| Formula | Symmetry | Theory | Electron band mass [m_e] |
|---|---|---|---|
| ZrV(PO4)2 | #146 | ML-r2SCAN | 8.7 |